Estimates, from a fitted model

For each compound: ML-estimated shear modulus [GPa]; ML-estimated mean atomic volume [Å³/atom]; ML-estimated thermal conductivity [W/(m K)]; ML-estimated compression modulus [GPa]; ML-estimated Debye characteristic temperature [K]
FeAs0.9Mn0.1O4 39.5 12.47 5.3 83 436
Si3Ag5 36.1 16.61 33.1 99 276
Ti3InCN 113 12.95 16.8 187 558
V5GeB2 156 11.62 28.6 215 676
Fe12Ru5 109 12.42 37.1 195 465
Mo0.9B0.1 123 14.48 50 281 445
YSnAu5 25.3 19.26 20.1 116 164
CuPO2 26.7 12.78 2.23 43.7 344
Hf3AlCN 126 14.57 17.5 192 429
CaGeN2 64 13.22 13.4 126 515
TiNbSe 53 17.69 7.5 83 328
Ti2AlS0.43F0.57 75 14.74 4.35 128 517
Cr2Te4Si 20.1 26.1 1.27 34.6 203
Al0.8Co5.52Fe0.8W0.88 102 11.63 17.2 214 449